## Al0.875Ga0.125As0.0625Sb0.9375/InAsSb (Sb fraction 0.25), coherently strained to (001)-oriented AlP0.125Sb0.875
ML-HSE06 with spin–orbit coupling results
remark: this method failed a lab check
electron barrier from the first layer into the second: -1.3 eV

## GaPSb (Sb fraction 0.75)/InGaSb (In fraction 0.1875), coherently strained to (001)-oriented GaSb
ML-HSE06 with spin–orbit coupling results
remark: this method failed a lab check
electron barrier from the first layer into the second: 0.1 eV

## ZnCdSe (Zn fraction 0.0625)/In0.25Al0.1875Ga0.5625As0.875Sb0.125, coherently strained to (001)-oriented InP
ML-HSE06 with spin–orbit coupling results
remark: this method failed a lab check
electron barrier from the first layer into the second: 0.3 eV

## Zn0.5Cd0.5S0.375Se0.625/In0.375Al0.625As0.9375Sb0.0625 on InP(001)
ML-HSE06 with spin–orbit coupling results
remark: this method failed a lab check
electron barrier from the first layer into the second: 0.4 eV

## InAlAs (In fraction 0.875)/In0.4375Al0.5625As0.375P0.625, coherently strained to (110)-oriented ZnSe0.9375Te0.0625
ML-HSE06 with spin–orbit coupling results
remark: this method failed a lab check
electron barrier from the first layer into the second: 0.6 eV

## Si0.25Ge0.6875Sn0.0625/GaAsP (P fraction 0.75), coherently strained to (110)-oriented Ge
ML-HSE06 with spin–orbit coupling results
remark: this method failed a lab check
electron barrier from the first layer into the second: 0.2 eV

## Al0.125Ga0.875As0.8125P0.1875/In0.5625Al0.4375As0.5P0.5, coherently strained to (001)-oriented InP
ML-HSE06 with spin–orbit coupling results
remark: this method failed a lab check
electron barrier from the first layer into the second: 0.3 eV

## In0.125Al0.75Ga0.125N/InAlN (In fraction 0.0625), coherently strained to (0001)-oriented AlN
ML-HSE06 with spin–orbit coupling results
remark: this method failed a lab check
electron barrier from the first layer into the second: 0.6 eV

## MgSSe (Se fraction 0.5625)/Hg0.1875Zn0.8125S0.0625Te0.9375, coherently strained to (001)-oriented GaAs
ML-HSE06 with spin–orbit coupling results
remark: this method failed a lab check
electron barrier from the first layer into the second: -0.2 eV

## InAsP (P fraction 0.25)/Al0.5Ga0.5As0.5P0.5, coherently strained to (001)-oriented InP
ML-HSE06 with spin–orbit coupling results
remark: this method failed a lab check
electron barrier from the first layer into the second: 0.6 eV

## AlGaN (Al fraction 0.125)/ZnO, coherently strained to (0001)-oriented AlN
ML-HSE06 with spin–orbit coupling results
remark: this method failed a lab check
electron barrier from the first layer into the second: -0.6 eV

## InGaSb (In fraction 0.125)/InAsSb (Sb fraction 0.125), coherently strained to (001)-oriented Al0.5Ga0.5Sb
ML-HSE06 with spin–orbit coupling results
remark: this method failed a lab check
electron barrier from the first layer into the second: -0.8 eV